BaSrAlInH10 (Pna21)
functional: ML-r2SCAN
vibrational free energy F_vib at T = 50 K: 142.1 meV per atom

tetragonal barium fluorobromide (P4/nmm)
functional: ML-r²SCAN+rVV10
vibrational free energy F_vib at T = 50 K: 24.9 meV per atom

orthorhombic FeTh2O5 (Cmcm)
functional: ML-r²SCAN+U
vibrational free energy F_vib at T = 50 K: 53.6 meV per atom

orthorhombic K2LiGaP2 (Ibam)
functional: ML-r²SCAN+rVV10
vibrational free energy F_vib at T = 50 K: 36.2 meV per atom

Hf3TeSe5 (P31m)
functional: ML-r2SCAN
vibrational free energy F_vib at T = 50 K: 23.9 meV per atom

orthorhombic Pt3S2 (Aem2)
functional: ML-r2SCAN
vibrational free energy F_vib at T = 50 K: 37.5 meV per atom

monoclinic Ca3Y2Si3Pt2 (P2_1/c)
functional: ML-r2SCAN
vibrational free energy F_vib at T = 50 K: 30.3 meV per atom

Na3PtC6N9 (R-3c)
functional: ML-r2SCAN
vibrational free energy F_vib at T = 50 K: 103.5 meV per atom

cubic MgHg2Os (Fm-3m)
functional: ML-r2SCAN
vibrational free energy F_vib at T = 50 K: 19.6 meV per atom

cubic Ca4Ir7Sb6 (Im-3m)
functional: ML-r2SCAN
vibrational free energy F_vib at T = 50 K: 25.5 meV per atom

tetragonal In4SnS4 (P-42_1c)
functional: ML-r2SCAN
vibrational free energy F_vib at T = 50 K: 28.4 meV per atom

rhombohedral AlCd2AgTe6S13 (R3)
functional: ML-r2SCAN
vibrational free energy F_vib at T = 50 K: 30.6 meV per atom

orthorhombic UHf4N6 (Cmcm)
functional: ML-r2SCAN
vibrational free energy F_vib at T = 50 K: 62.8 meV per atom

orthorhombic Zr3GaC (Cmcm)
functional: ML-r2SCAN
vibrational free energy F_vib at T = 50 K: 43.5 meV per atom

monoclinic Sr5CaNbCoTe2Se6 (P2_1)
functional: ML-r²SCAN+rVV10
vibrational free energy F_vib at T = 50 K: 22.8 meV per atom

rhombohedral Hf3TeSe8 (R-3m)
functional: ML-r²SCAN+rVV10
vibrational free energy F_vib at T = 50 K: 23.4 meV per atom

monoclinic bismuth indate (P2_1/c)
functional: ML-r2SCAN
vibrational free energy F_vib at T = 50 K: 51.9 meV per atom

cubic Ba2ZrPoO6 (Fm-3m)
functional: ML-r2SCAN
vibrational free energy F_vib at T = 50 K: 45.8 meV per atom

orthorhombic iron dititanate (Cmcm)
functional: ML-r²SCAN+U
vibrational free energy F_vib at T = 50 K: 68.9 meV per atom

Na4InSbO6 (C2)
functional: ML-r2SCAN
vibrational free energy F_vib at T = 50 K: 58.7 meV per atom

NaPdCrO4 (Imma)
functional: ML-r²SCAN+U
vibrational free energy F_vib at T = 50 K: 71.7 meV per atom

rhombohedral AcHfTaO6 (R-3)
functional: ML-r2SCAN
vibrational free energy F_vib at T = 50 K: 61.9 meV per atom

orthorhombic Li2BO2(OH) (Pnma)
functional: ML-r2SCAN
vibrational free energy F_vib at T = 50 K: 131.5 meV per atom

trigonal Ba3Ca2Ga3Cu5Si2 (P-3m1)
functional: ML-r²SCAN+rVV10
vibrational free energy F_vib at T = 50 K: 24.7 meV per atom

orthorhombic Lu2OS2 (Cmc2_1)
functional: ML-r2SCAN
vibrational free energy F_vib at T = 50 K: 42.2 meV per atom

Hf3ZrZn4O12 (P-1)
functional: ML-r2SCAN
vibrational free energy F_vib at T = 50 K: 61.0 meV per atom

monoclinic SrMo2O6 (C2/m)
functional: ML-r²SCAN+U
vibrational free energy F_vib at T = 50 K: 66.3 meV per atom

rhombohedral CaGe2As2 (R-3m)
functional: ML-r2SCAN
vibrational free energy F_vib at T = 50 K: 27.1 meV per atom

monoclinic CuH10C16N16 (P2_1/c)
functional: ML-r²SCAN+rVV10
vibrational free energy F_vib at T = 50 K: 176.5 meV per atom

trigonal dichromium carbide (P-3m1)
functional: ML-r2SCAN
vibrational free energy F_vib at T = 50 K: 68.4 meV per atom

Cu3Cr8SnO16 (R3m)
functional: ML-r2SCAN
vibrational free energy F_vib at T = 50 K: 71.5 meV per atom

trigonal Sr5Ta4O15 (P-3m1)
functional: ML-r2SCAN
vibrational free energy F_vib at T = 50 K: 59.3 meV per atom